{"compound": "triclinic Hf15Ca16TeO48", "space_group": "P-1", "method": "ML-DFT-PBEsol", "compression modulus [GPa]": 163}
{"compound": "orthorhombic Pt15SnNi12ZnYb", "space_group": "Pmma", "method": "ML-DFT (r2SCAN)", "compression modulus [GPa]": 212}
{"compound": "tetragonal Au3Pt3Zn3Mn3Sm2", "space_group": "P4/mmm", "method": "ML-DFT (r2SCAN)", "compression modulus [GPa]": 116}
{"compound": "MnAs4Pd3Rh3", "space_group": "P1", "method": "ML-DFT (r2SCAN)", "compression modulus [GPa]": 148}
{"compound": "orthorhombic Cd7Rb3", "space_group": "Cmmm", "method": "ML-DFT (r2SCAN)", "compression modulus [GPa]": 18.2}
{"compound": "trigonal Pt2IrNi3", "space_group": "P3m1", "method": "ML-DFT (r2SCAN)", "compression modulus [GPa]": 246}
{"compound": "trigonal Ni3V", "space_group": "P-31m", "method": "ML-DFT (r2SCAN)", "compression modulus [GPa]": 236}
{"compound": "Ca2Ge5O8", "space_group": "P4/mmm", "method": "ML-r²SCAN+rVV10", "compression modulus [GPa]": 87}
{"compound": "monoclinic Tc2Mo4PbTe2S6", "space_group": "C2/c", "method": "ML-DFT (r2SCAN)", "compression modulus [GPa]": 73}
{"compound": "trigonal La2BaTe3", "space_group": "P-3m1", "method": "ML-DFT (r2SCAN)", "compression modulus [GPa]": 46.3}
{"compound": "tetragonal RuZr5Ta4", "space_group": "P4/mmm", "method": "ML-DFT (r2SCAN)", "compression modulus [GPa]": 140}
{"compound": "monoclinic Ca8Ni15SiS40", "space_group": "Cm", "method": "ML-r²SCAN+U", "compression modulus [GPa]": 53}